Rough figures, taken from calculations and perturbed at random

When an extra H atom between lattice sites and Ag substituting for Si on neighbouring sites in silicon is calculated with approximate HSE06, the 0/-1 thermodynamic level (from VBM) is 0.83 eV. We ran approximate r2SCAN on Ti-site W with an adjacent Ti vacancy with charge -2 in TiO2 (I41/amd) (anatase) and found that its migration barrier (along [1 0 0]) is 3.17 eV. We ran approximate HSE06 on Si on Ge's site next to a vacancy of Ge in quartz-type GeO2 (remark: Si_Ge–v_Ge(0) has rearranged away from the named sites; the host may rearrange around Si_Ge–v_Ge(0); Si_Ge–v_Ge can rearrange into a lower defect; v_Ge can rearrange into a lower defect) and found that its binding energy evaluated at the host's own trapped hole's level is 0.2 eV. When Mg on the B sublattice in the first coordination shell of C on the B sublattice in BN (F-43m) is calculated with approximate HSE06, the ε(0/-2) referenced to the valence band edge is 5.7 eV. We ran approximate HSE06 on a nearest-neighbor pair of a V_P vacancy and Si on the In site in zinc-blende InP (F-43m) and found that its binding energy (positive if they attract) (Si_In(+1) + v_P(-1) → Si_In–v_P(0)) is 0.57 eV. When C substituting for O and the W_Hf substitutional defect on neighbouring sites in baddeleyite-type HfO2 is calculated with approximate HSE06 (remark: C_O–W_Hf can rearrange into a lower defect), the energy of the +2/0 transition above the valence band top is 2.22 eV. We ran approximate HSE06 on a nearest-neighbor pair of an O_i interstitial and aluminum on the gallium site in β-Ga2O3 (C2/m) and found that its association energy for Al_Ga(0) + O_i(-2) → Al_Ga–O_i(-2) is 0.35 eV. We ran approximate HSE06 on N vacancy in beta-Si3N4 (P63/m) and found that its (-1/-2) level measured from the valence band maximum is 4.97 eV. When the first-neighbour pair formed by interstitial F and C at an interstitial site in 4H-SiC (P63mc) is calculated with approximate HSE06, the binding energy of the complex formed via C_i(-1) + F_i(-1) → C_i–F_i(-2) is 0.36 eV. When a complex of hafnium substituting for yttrium and a nitrogen atom occupying an oxygen site in bixbyite Y2O3 is calculated with approximate HSE06 (remark: Hf_Y–N_O(+5) may not be converged), the +5/+3 charge-state transition energy above the VBM is 0.82 eV. We ran approximate HSE06 on the first-neighbour pair formed by an extra H atom between lattice sites and one H atom in an interstitial position in zinc-blende ZnS and found that its ε(+2/0) referenced to the valence band edge is 1.12 eV. We ran approximate HSE06 on Sn on Ga's site next to interstitial O in crystalline InGaZnO4, with Ga and Zn ordered in rows (remark: Sn_Ga–O_i(+1) is lower with its parts further apart) and found that its location of ε(+1/-1) above the valence band edge is 1.95 eV. We ran approximate HSE06 on interstitial O and interstitial O on neighbouring sites in α-quartz SiO2 and found that its binding energy (positive if they attract) (Fermi level at the valence band's top) is 0.62 eV. When interstitial Mn atoms, q = +3 in hexagonal La2O3 (unpaired electrons: 4) is calculated with approximate r2SCAN (remark: The lowest form's or the saddle's largest moves, in the smaller cell and then in HSE06, add up to over 0.8 Å, so HSE06's value is less sure), the kinetic barrier to long-range diffusion (within the (0 0 1) plane) is 1.37 eV. We ran approximate HSE06 on a complex of one Si atom in place of a host Ga atom and Si substituting for Ga at nearest-neighbour separation in zinc-blende GaP and found that its neutral complex dissociation energy is -0.24 eV. When the Al_C-O_C complex in C (Fd-3m) is calculated with approximate HSE06, the binding energy for all-neutral constituents is 5.98 eV.